At the ML-r2SCAN with HSE06's shift level, a-Si<sub>24.6</sub>Ta<sub>5.6</sub>B<sub>2.6</sub>O<sub>67.2</sub> (remark: a learned potential made the glass; this method failed a lab check) shows a predicted E<sub>g</sub> (Tauc) of 5.6 eV.
According to ML-r2SCAN with HSE06's shift, a-AlGeTe (atomic ratio Al:Ge:Te = 35:48:17) (remark: a learned potential made the glass; this method failed a lab check) has a predicted E<sub>g</sub> (Tauc) of 1.0 eV.
At the ML-r2SCAN with HSE06's shift level, a-Ta<sub>16.8</sub>Zr<sub>10.6</sub>Bi<sub>3.7</sub>O<sub>68.8</sub> (remark: a learned potential made the glass; this method failed a lab check) shows a predicted E<sub>g</sub> (Tauc) of 4.5 eV.
At the ML-r2SCAN with HSE06's shift level, amorphous Zn42Se29Te29 (remark: a learned potential made the glass; this method failed a lab check) shows a predicted E<sub>g</sub> (Tauc) of 1.5 eV.